Within ML-r²SCAN, tetragonal ScCd3Sb5O17 (space group I4/m) is found to have an E_f of -1.76 eV/atom.
trigonal ZnSnVF6 (space group P-31c) was studied in ML-r²SCAN+U and HSE06, where its optical dielectric constant equals 2.70.
F on S's site in CdS (space group Fm-3m) was studied in ML-HSE (remark: further charges may be stable), where its (+/0) thermodynamic transition level above the valence band edge equals 1.20 eV.
Within ML-r²SCAN+rVV10, In5Ge4Se14 (space group C2/m) is found to have an E_f of -0.46 eV/atom.
Within ML-HSE, a neutral missing oxygen atom in monoclinic NaH3As2O7 (space group C2/m) (O-rich) is found to have a formation energy E_f of 1.68 eV.
Fm-3m HfO2(111) on R-3 ZnSnF6(01-12) was studied in ML-r²SCAN+rVV10 with HSE06 band edges, where its ΔEv (film relative to the substrate) equals 2.92 eV.
N on O's site in CdGa2O4 (space group Imma) was studied in an ML model of the study of a defect (r²SCAN, against HSE06's band edges) (remark: further charges may be stable), where its mid-gap defect formation energy in the most favourable chemical-potential limit equals 2.96 eV.
Within ML-r²SCAN+rVV10 with HSE06 band edges, a SnSb2Te4(0001)/Bi12SiO20(100) stack is found to have a ΔEv (film relative to the substrate) of 1.67 eV.
triclinic Hf9Si4Ni8N6 (space group P1) was studied in ML-r²SCAN, where its B0 equals 213 GPa.
trigonal NiMn(SeO4)2 (space group P-3m1) was studied in ML-r²SCAN+U, where its predicted VBM–CBM gap equals 3.09 eV.
Within ML-r²SCAN with HSE06 band edges, the Cd2SeTe(110)/TiIr interface (remark: this method failed a lab check) is found to have an Ec − EF at the interface of -0.24 eV.
A neutral O vacancy in Cs2NaAs3O9 (space group P63/m) (O-rich) was studied in ML-r²SCAN, where its formation energy E_f equals 1.84 eV.